Values estimated by a neural network for real and hypothetical materials (not simulated directly)

With ML-r2SCAN+rVV10, we obtain for Ba2YAlO5 (space group P21/c) (at 300 K) a κ$_{L}$ (isotopically pure) of 1.92 W m-1 K-1.

Calculations on Li in an interstitial position in Cu$_{3}$HgTeI$_{3}$ (space group R3m, No. 160) with an ML model of the study of a defect (r2SCAN, against HSE06's band edges) (remark: further charges may be stable) yield a defect formation energy for a midgap Fermi level, minimized over the allowed atomic chemical potentials of 0.87 eV.

Calculations on Ba$_{3}$ThS$_{7}$ (space group Imm2, No. 44) with ML-r2SCAN+rVV10 (remark: without LO-TO splitting) yield a top zone-centre optical mode of 496 cm^-1.

Calculations on Y$_{0.66}$W$_{0.25}$La$_{0.06}$Zr$_{0.03}$O$_{1.89}$ glass with ML-r2SCAN+rVV10 (remark: a learned potential made the glass) yield a mass per unit volume of 5.88 g cm⁻³.

Calculations on a monoclinic La$_{2}$SiO$_{5}$(010)/tetragonal BaNb$_{4}$O$_{6}$(001) stack with ML-r2SCAN+rVV10 (remark: this method failed a lab check) yield an ideal work of separation (W$_{sep}$) of 1.13 J m-2.

With ML-DFT (r2SCAN), we obtain for the (131) facet of La$_{6}$RhS$_{5}$ (space group C2/m, No. 12) an electron work function of 2.40 eV.

Calculations on the (100) surface of Ga3PTe3 (space group Cc) with ML-DFT (r2SCAN) yield a VBM depth below vacuum of 5.11 eV.

Calculations on a neutral O-site vacancy in Ni$_{3}$Ir$_{7}$O$_{20}$ (space group Cmmm, No. 65) (O-rich conditions) with ML-DFT (r2SCAN) yield a formation energy E$_{f}$ of 2.65 eV.

Calculations on KAg2Be2F7 (space group R32) with ML-DFT (r2SCAN) yield an E$_{form}$ of -2.64 eV per atom.

With ML-r2SCAN+rVV10, we obtain for the (100) surface of Sr3GaGe3 (space group C2/m) a surface energy of 0.73 J m-2.

With an ML model of a dielectric-dependent hybrid+SOC, we obtain for β-In0.5Ga1.5O3/β-Y0.75In0.25GaO3 on β-Al0.25In0.5Ga1.25O3(−201) (remark: this method failed a lab check) a valence band lineup (β-In$_{0.5}$Ga$_{1.5}$O$_{3}$ measured from β-Y$_{0.75}$In$_{0.25}$GaO$_{3}$) of 0.12 eV.

With ML-r2SCAN+rVV10 with HSE06 band edges, we obtain for monolayer ZrNCl in contact with Sb(0001) (remark: this method failed a lab check) an electron injection barrier of 0.22 eV.